Estimated by a model fitted to DFT

With surrogate r2SCAN+rVV10, we obtain for I4/m Zr5Te4(110) on P63/mmc Nb2AlC(0001) a work of separation per unit area of 2.36 J m⁻².
Calculations on Ag (100) (Fm-3m) grown on MgF2 (110) (P4_2/mnm) with surrogate r2SCAN+rVV10 (remark: this method failed a lab check: work of separation) yield a work of separation per unit area of 0.47 J m⁻².
Calculations on LuIr2 (111) (Fd-3m) grown on NdMg2 (111) (Fd-3m) with surrogate r2SCAN+rVV10 yield a work of separation per unit area of 3.67 J m⁻².
With surrogate r2SCAN+rVV10, we obtain for YPtSb (100) (F-43m) grown on LaBr3 (11-20) (P6_3/m) a work of separation per unit area of 0.55 J m⁻².
With surrogate r2SCAN+rVV10, we obtain for YbIn (111) (Pm-3m) grown on Nb2AlC (0001) (P6_3/mmc) a work of separation per unit area of 3.03 J m⁻².
Calculations on P42/mnm CrO2(110) on I-42d AgInS2(101) with surrogate r2SCAN+rVV10 (remark: this method failed a lab check: work of separation) yield a work of separation per unit area of 1.15 J m⁻².
Calculations on P-3m1 Zr5Te6(10-10) on R-3m KErS2(0001) with surrogate r2SCAN+rVV10 (remark: this method failed a lab check: work of separation) yield a work of separation per unit area of 0.34 J m⁻².
With surrogate r2SCAN+rVV10, we obtain for PdAs2 (100) (Pa-3) grown on AgAlSe2 (101) (I-42d) (remark: this method failed a lab check: work of separation) a work of separation per unit area of 0.8 J m⁻².
Calculations on TiTe2 (0001) (P-3m1) grown on Ti3AlC (111) (Pm-3m) with surrogate r2SCAN+rVV10 yield a work of separation per unit area of 1.76 J m⁻².
Calculations on Tc (0001) (P6_3/mmc) grown on Ge2As2Te5 (0001) (P-3m1) with surrogate r2SCAN+rVV10 (remark: this method failed a lab check: work of separation) yield a work of separation per unit area of 1.86 J m⁻².
Calculations on YNi2 (110) (Fd-3m) grown on Sr4P2O (001) (I4/mmm) with surrogate r2SCAN+rVV10 (remark: this method failed a lab check: work of separation) yield a work of separation per unit area of 1.68 J m⁻².
Calculations on P-6m2 MoC(10-10) on Fm-3m LiF(100) with surrogate r2SCAN+rVV10 (remark: this method failed a lab check: work of separation) yield a work of separation per unit area of 0.43 J m⁻².
With surrogate r2SCAN+rVV10, we obtain for MgSiAs2 (001) (I-42d) grown on Cu2CdGeTe4 (001) (I-42m) a work of separation per unit area of 0.8 J m⁻².
Calculations on RuAl2 (111) (Fddd) grown on HoN (100) (Fm-3m) with surrogate r2SCAN+rVV10 yield a work of separation per unit area of 1.99 J m⁻².
With surrogate r2SCAN+rVV10, we obtain for Ni3Se2 (10-11) (R32) grown on Y3Ge5 (001) (Fdd2) a work of separation per unit area of 1.48 J m⁻².
With surrogate r2SCAN+rVV10, we obtain for TiSi2 (111) (Fddd) grown on BeS (110) (F-43m) (remark: this method failed a lab check: work of separation) a work of separation per unit area of 0.51 J m⁻².